Output of a DFT surrogate for materials that may not exist (not first-principles results)

When the largely disordered IrTi/a-HfO₂ interface, with 7 O/nm² at the interface is calculated with ML-r²SCAN (remark: a learned potential made the glass; this method failed a lab check), the effective work function is 4.4 eV. We ran ML-r2SCAN with HSE06 band edges on Ta vacancy in NdTaO4 in I222 (remark: further charges may be stable; 4f levels left out) and found that its ε(0/−1) − Ev is 1.9 eV. We ran ML-r2SCAN+rVV10, quasi-harmonic to first order on Na₂LiBi in P6₃/mmc and found that its r2SCAN-calculated average linear thermal expansivity at T = 300 K is 31 ppm/K. When KTa0.25Nb0.75O3/BaZr0.5Sn0.5O3 on PbSnO3(001) is calculated with an ML model of a dielectric-dependent hybrid with spin–orbit coupling (remark: this method failed a lab check), the valence-band offset (KTa₀.₂₅Nb₀.₇₅O₃ minus BaZr₀.₅Sn₀.₅O₃) is 0.6 eV. When the β-(AlₓGa₁₋ₓ)₂O₃ (x = 0.625)–β-(AlₓGa₁₋ₓ)₂O₃ (x = 0.25) heterointerface, (001) orientation, at the in-plane lattice constant of β-Al₀.₅Ga₁.₅O₃ is calculated with an ML model of a dielectric-dependent hybrid with spin–orbit coupling (remark: this method failed a lab check), the valence-band offset (β-Al₁.₂₅Ga₀.₇₅O₃ minus β-Al₀.₅Ga₁.₅O₃) is -0.2 eV. When HoPdIn₂ in Amm2 is calculated with ML-r²SCAN, the ħω_p is 4.1 eV. When Pd₆Pt₂Sb(031) in Immm is calculated with ML-r²SCAN, the F adsorption energy (r2SCAN) is 0.2 eV. We ran ML-r²SCAN on Mn₂AlCr₃Se₈ in R3̄m (at 300 kelvin) and found that its kL (no isotope scattering) is 10 W m⁻¹ K⁻¹.